- MnAg6S4 (manganese silver sulfide) (No. 2): ML-r2SCAN bulk modulus B0 51 GPa
- CaMg2N2 (P-3m1), C on N's site: ML-r2SCAN with HSE06 band edges (remark: further charges may be stable) (0/-1) acceptor level above the valence band 1.4 eV
- SrSnWO6 (strontium tin tungsten oxide) (No. 163), strontium vacancy diffusion, ion charge: 2, path: the easiest: ML-r2SCAN on a learned potential's paths migration barrier 2.4 eV
- P-3m1 SnS2(0001) on Ibam SiSe2(010): ML-r2SCAN+rVV10 with HSE06 band edges valence band offset ΔEv (positive if lower in SiSe2) -1.0 eV
- InAgSiSe4 (No. 82), (301) surface: ML-r2SCAN+rVV10 specific surface energy 0.6 J m-2
- Ta alloyed with Ru (T = 400 K): ML-r2SCAN free energy change per solute atom on segregation from the bulk to grain boundaries -0.5 eV
- LiCl(100)/Sr2SnS4(010) junction: ML-r2SCAN+rVV10 with HSE06 band edges valence band offset ΔEv (positive if lower in Sr2SnS4) -2.1 eV
- ZnAl6GeAs4P4 (No. 14): ML-r2SCAN αV/3 at 300 K 5 ×10⁻⁶ K⁻¹